Estimates for ideal, clean interfaces

{"formula": "Ta2C(0001) grown on Ag(111)", "xc": "surrogate r²SCAN+rVV10", "ideal work of separation (W_sep) [J m-2]": 3.3}
{"formula": "TiAlN2(001) [rock salt (100)] grown on Mo2GaC(10-12)", "xc": "surrogate r²SCAN+rVV10", "ideal work of separation (W_sep) [J m-2]": 3.1}
{"formula": "LaMg2(100) grown on ScAuSn(110)", "xc": "surrogate r²SCAN+rVV10", "remark": "this method failed a lab check: work of separation", "ideal work of separation (W_sep) [J m-2]": 2.2}
{"formula": "Ga(111) grown on IrSi(101)", "xc": "surrogate r²SCAN+rVV10", "ideal work of separation (W_sep) [J m-2]": 2.4}
{"formula": "AlB2(0001) grown on Sr3BiN(100)", "xc": "surrogate r²SCAN+rVV10", "remark": "this method failed a lab check: work of separation", "ideal work of separation (W_sep) [J m-2]": 1.5}
{"formula": "HfIr3(110) grown on MnAs(10-10)", "xc": "surrogate r²SCAN+rVV10", "ideal work of separation (W_sep) [J m-2]": 3.8}
{"formula": "Au(001) on top of andalusite-type Al2SiO5(001)", "xc": "surrogate r²SCAN+rVV10", "remark": "this method failed a lab check: a work of adhesion's change between two substrates", "separation work [J m-2]": 0.7}
{"formula": "LaPb3(110) grown on LiCoO2(0001)", "xc": "surrogate r²SCAN+rVV10", "remark": "this method failed a lab check: work of separation", "ideal work of separation (W_sep) [J m-2]": 1.2}
{"formula": "P6/mmm LaGa2(10-12) on Pbcn FeAl3Si2(001)", "xc": "surrogate r²SCAN+rVV10", "ideal work of separation (W_sep) [J m-2]": 2.6}
{"formula": "Ba2ZnSb2(110) grown on KNO3(11-20)", "xc": "surrogate r²SCAN+rVV10", "ideal work of separation (W_sep) [J m-2]": 0.5}
{"formula": "Gd2BiO2(001) grown on SrMg(100)", "xc": "surrogate r²SCAN+rVV10", "ideal work of separation (W_sep) [J m-2]": 2}
{"formula": "Ni3Si(110) grown on YZn(110)", "xc": "surrogate r²SCAN+rVV10", "ideal work of separation (W_sep) [J m-2]": 4.4}
{"formula": "Rh(001) on AlF3(01−12) (rhombohedral trifluoride structure)", "xc": "surrogate r²SCAN+rVV10", "remark": "this method failed a lab check: a work of adhesion's change between two substrates", "separation work [J m-2]": 0.4}
{"formula": "SrSe(100) grown on PbSe(110)", "xc": "surrogate r²SCAN+rVV10", "ideal work of separation (W_sep) [J m-2]": 0.4}
{"formula": "LaZn(110) grown on ScTaO4(110)", "xc": "surrogate r²SCAN+rVV10", "remark": "this method failed a lab check: work of separation", "ideal work of separation (W_sep) [J m-2]": 1.9}
{"formula": "Fddd TiSi2(001) on P-3m1 TiTe2(0001)", "xc": "surrogate r²SCAN+rVV10", "ideal work of separation (W_sep) [J m-2]": 1}